Machine-learning estimates, not calculations

HfZrO4 in Pc, P on Zr's site next to Y on Hf's site, an ordered alloy
functional: ML-predicted HSE06
remark: shallow levels aren't counted
(0/+1) defect level above the top of the valence band: 0.75 eV

C in Fd-3m, O on C's site next to interstitial Na
functional: estimated HSE06
complex binding energy (energy cost of separating the pair) for (O_C–Na_i)⁺² formed from O_C⁺¹ + Na_i⁺¹: -0.11 eV

4H-SiC in P63mc, S on C's site next to Zn on C's site
functional: estimated HSE06
complex binding energy (energy cost of separating the pair) for EF = Ev + Eg/2: 1.67 eV

rhombohedral perovskite LaAlO3, Al-site Ga next to La-site As (Ga_Al–As_La)
functional: surrogate HSE06
remark: shallow levels aren't counted
(0/+2) defect level above the top of the valence band: 2.4 eV

fluorite-type CaF2 in Fm-3m, interstitial Au diffusion, +3 charge state
functional: ML-HSE06
migration barrier: 1.97 eV

cubic In2O3, O-site Te next to In-site Mo (Te_O–Mo_In)
functional: estimated HSE06
complex binding energy (energy cost of separating the pair) for (Mo_In–Te_O)⁺³ formed from Mo_In⁺³ + Te_O⁰: 0.31 eV

monoclinic HfO2 in P21/c, Ag on Hf's site next to Ag on Hf's site
functional: surrogate HSE06
remark: shallow levels aren't counted
(−2/−1) defect level above the top of the valence band: 1.04 eV

alpha-Al2O3 in R-3c, Al-site Zn next to Al-site Ca (Zn_Al–Ca_Al)
functional: surrogate HSE06
complex binding energy (energy cost of separating the pair) for neutral defects: 0.58 eV

diamond-cubic Ge, substitutional As next to substitutional Ag (As_Ge–Ag_Ge)
functional: ML-estimated HSE06
complex binding energy (energy cost of separating the pair) for neutral defects: 1.38 eV

baddeleyite (ZrO2), Zr-site Na next to Zr-site Hf (Na_Zr–Hf_Zr)
functional: ML-estimated HSE06
remark: shallow levels aren't counted
(−3/−1) defect level above the top of the valence band: 1.63 eV

ZB GaAs, Ni interstitial defect next to a vacant As site (Ni_i–Va_As)
functional: estimated HSE06
remark: shallow levels aren't counted
(0/+1) defect level below the bottom of the conduction band: 0.66 eV

2H-MoS2 in P63/mmc, Ag on Mo's site next to Ga on S's site
functional: ML-predicted HSE06
remark: shallow levels aren't counted
(−1/0) defect level above the top of the valence band: 0.62 eV

β-Ga2O3 in C2/m, O self-interstitial next to Ga-site Zn (O_i–Zn_Ga)
functional: ML-predicted HSE06
remark: shallow levels aren't counted
(−3/−1) defect level above the top of the valence band: 3.7 eV

wurtzite BeO in P63mc, diffusion of the Cl_O-Va_O complex, +1 charge state
functional: surrogate r2SCAN
migration barrier: 5.04 eV

garnet Y3Al5O12 in Ia-3d, interstitial S diffusion, +2 charge state
functional: ML-predicted r2SCAN
migration barrier: 1.24 eV

InGaZnO4 in P2/m, In-site W next to Zn-site Re (W_In–Re_Zn), ordered alloy
functional: estimated HSE06
remark: shallow levels aren't counted
(+2/+3) defect level above the top of the valence band: 2.31 eV

wurtzite AlN in P63mc, Be on Al's site next to interstitial vanadium (V, which isn't a vacancy)
functional: ML-HSE06
complex binding energy (energy cost of separating the pair) for (Be_Al–vanadium_i)⁻¹ formed from Be_Al⁻¹ + vanadium_i⁰: 0.65 eV

cubic Y2O3 in Ia-3, vacant O site next to Y-site W (Va_O–W_Y)
functional: ML-estimated HSE06
complex binding energy (energy cost of separating the pair) for (W_Y–Va_O)⁺¹ formed from W_Y⁺¹ + Va_O⁰: 0.84 eV

wurtzite ZnO in P63mc, Cl interstitial defect next to O-site N (Cl_i–N_O)
functional: ML-predicted HSE06
complex binding energy (energy cost of separating the pair) for (N_O–Cl_i)⁺⁴ formed from N_O⁺³ + Cl_i⁺¹: -0.86 eV

wurtzite GaN in P63mc, Mn interstitial defect next to a F interstitial defect (Mn_i–F_i)
functional: estimated HSE06
remark: shallow levels aren't counted
(0/+1) defect level above the top of the valence band: 2.09 eV

zinc-blende AlAs in F-43m, Ca on Al's site next to Mn on Al's site
functional: ML-estimated HSE06
complex binding energy (energy cost of separating the pair) for (Ca_Al–Mn_Al)⁺¹ formed from Ca_Al⁰ + Mn_Al⁺¹: 0.38 eV

WC-type TaN in P-6m2, diffusion of the I_Ta-Va_Ta complex
functional: ML-r2SCAN
migration barrier: 3.7 eV

sphalerite (ZnS), S-site Ga next to Zn-site Ba (Ga_S–Ba_Zn)
functional: ML-HSE06
remark: shallow levels aren't counted
(+1/+3) defect level above the top of the valence band: 0.49 eV

zircon-type ZrSiO4 in I41/amd, interstitial Pt diffusion, neutral
functional: estimated HSE06
migration barrier: 0.57 eV